Learned estimates of DFT results for known or invented materials:

Calculations on the ZrSiS/monolayer MoTe2 contact with ML-r²SCAN+rVV10 yield an energy per unit area to separate the interface into unrelaxed slabs of 0.3 J/m².
With ML-r²SCAN+U+rVV10, we obtain for GdO(NO3) (gadolinium oxynitrate) [Aem2] an estimated band gap of 3.5 eV.
With ML-r2SCAN, we obtain for Ca2MgMoN4 [I-4m2] (remark: without LO-TO splitting) a highest phonon wavenumber at q = 0 (without LO–TO splitting) of 882 cm⁻¹.
Calculations on the Nb5As2S4 bilayer with ML-r²SCAN+rVV10 (remark: this method failed a lab check) yield a work of adhesion of 0.40 J/m².
Calculations on LaGd5Al6O18 [P321] (absolute temperature 300 K) with ML-r2SCAN yield an isotopically pure lattice thermal conductivity of 4 W/mK.
With ML-HSE06, we obtain for BaAgBiTe3 [P21/m] an ε_∞ of 10.
Calculations on WSeS (tungsten sulfide selenide) [R3] with ML-r²SCAN+rVV10 yield a direction-averaged coefficient of linear thermal expansion (CLTE) at 300 K of 7 10⁻⁶/K.
Calculations on amorphous Hf0.6Al0.4O1.8 on Ge with ML-r²SCAN with hybrid band edges (remark: a learned potential made the glass; this method failed a lab check) yield a conduction band step from Ge to Hf0.6Al0.4O1.8 of 2.9 eV.
With ML-r2SCAN, we obtain for Ba4Sb2N [I4/mmm] a bulk resistivity at room temperature of 125 μΩ cm.
With ML-r²SCAN+rVV10, we obtain for a-SnGeTeSe (atomic ratio Sn:Ge:Te:Se = 12:40:26:22) (remark: a learned potential made the glass) an energy of formation ΔE_f of -0.1 eV/atom.
Calculations on CuTiMoO6 (001) [P-421m] with ML-r2SCAN yield an IP of 7.3 eV.
With ML-r2SCAN, we obtain for a pair of Mg_Ge and Ge_Mg antisite defects in Mg2GeN4 [Pnma] (charge: 0) a formation energy of a close antisite pair of 2.8 eV.
With ML-HSE06, we obtain for SrCaSn (001) [Pnma] (from the bulk band edges) an IP of 2.6 eV.
With ML-r²SCAN+rVV10, we obtain for the InGeTe bilayer (remark: this method failed a lab check) a work of adhesion of 0.25 J/m².
Calculations on the Mg_Ga defect in AgCuInGaTe4 [I-4] with ML-r²SCAN+rVV10 with HSE06 band edges (remark: further charges may be stable) yield a trap level E_t − E_v (0/−) of 0.0 eV.
With ML-r2SCAN, we obtain for SrCo2In9 [P-6c2] a ħω_p of 2.8 eV.